Surrogate-model predictions

With ML-r2SCAN+rVV10, we obtain for Ti₃Se₄(101̄0) deposited on cubic ZrO₂(110) (remark: this method failed a lab check: work of separation) an interface separation energy of 1.78 J m⁻².
With ML-r2SCAN+rVV10, we obtain for CaWO₄(001) deposited on SrMoO₄(112) an interface separation energy of 0.92 J m⁻².
Calculations on Rb₂PtC₂(101̄0) deposited on InI(010) with ML-r2SCAN+rVV10 yield an interface separation energy of 0.34 J m⁻².
With ML-r2SCAN+rVV10, we obtain for YZn(110) deposited on Sr₃SiO₅(110) (remark: this method failed a lab check: work of separation) an interface separation energy of 1.29 J m⁻².
With ML-r2SCAN+rVV10, we obtain for Mo₃B₂(100) deposited on GaAs(110) (remark: this method failed a lab check: work of separation) an interface separation energy of 2.37 J m⁻².
Calculations on BP(111)A deposited on cubic GaN(111)A with ML-r2SCAN+rVV10 yield an interface separation energy of 4.25 J m⁻².
Calculations on YNi₂(111) deposited on Ba₃V₂O₈(0001) with ML-r2SCAN+rVV10 (remark: this method failed a lab check: work of separation) yield an interface separation energy of 1.39 J m⁻².
With ML-r2SCAN+rVV10, we obtain for Mo₂N(101) deposited on SrPd₅(101̄0) an interface separation energy of 4.64 J m⁻².
With ML-r2SCAN+rVV10, we obtain for LiTl(100) deposited on BiF₃(010) (remark: this method failed a lab check: work of separation) an interface separation energy of 1.25 J m⁻².
With ML-r2SCAN+rVV10, we obtain for Al(100) deposited on Si₃Ge(110) [diamond structure (100)] (remark: this method failed a lab check: work of separation) an interface separation energy of 1.91 J m⁻².
With ML-r2SCAN+rVV10, we obtain for InGaP₂(001) [zincblende (100)] deposited on BaSnO₃(100) an interface separation energy of 1.57 J m⁻².
With ML-r2SCAN+rVV10, we obtain for MgGeAs₂(110) deposited on Mg₂Sn(111) an interface separation energy of 0.81 J m⁻².
With ML-r2SCAN+rVV10, we obtain for InP(100) deposited on BaB₂Se₆(001) an interface separation energy of 0.29 J m⁻².
Calculations on Fd-3m ZrW2(111) on Fddd RuAl2(001) with ML-r2SCAN+rVV10 (remark: this method failed a lab check: work of separation) yield an interface separation energy of 4.37 J m⁻².
With ML-r2SCAN+rVV10, we obtain for Ta(110) on top of TiSi₂(111) (C54 structure) (remark: this method has passed no lab check, and failed one on pairs that react) a work of interfacial separation per unit area of 4.04 J m⁻².
With ML-r2SCAN+rVV10, we obtain for Nb₃Sn(110) deposited on Mg(0001) an interface separation energy of 2.62 J m⁻².
Calculations on Ta(110) deposited on Ba₄Sb₂O(101) with ML-r2SCAN+rVV10 (remark: this method failed a lab check: work of separation) yield an interface separation energy of 1.36 J m⁻².
With ML-r2SCAN+rVV10, we obtain for Im-3m Mo(110) on C2/c LaNbO4(010) (remark: this method failed a lab check: work of separation) an interface separation energy of 1.35 J m⁻².
Calculations on Ta₄AlC₃(0001) deposited on Tl(0001) with ML-r2SCAN+rVV10 yield an interface separation energy of 2.22 J m⁻².
Calculations on Pmmn TaNi3(010) on P63/mmc Ti3Al(10-10) with ML-r2SCAN+rVV10 yield an interface separation energy of 5.48 J m⁻².
With ML-r2SCAN+rVV10, we obtain for TiSi₂(010) [Cmcm] deposited on Cs₂S₃(010) (remark: this method failed a lab check: work of separation) an interface separation energy of 1.04 J m⁻².
Calculations on Pnma GeS(100) on Immm CsS(011) with ML-r2SCAN+rVV10 yield an interface separation energy of 0.26 J m⁻².
With ML-r2SCAN+rVV10, we obtain for ZrTe₃(001) deposited on BaSnO₃(100) (remark: this method failed a lab check: work of separation) an interface separation energy of 0.47 J m⁻².
Calculations on FeSi(110) deposited on InSb(110) with ML-r2SCAN+rVV10 yield an interface separation energy of 2 J m⁻².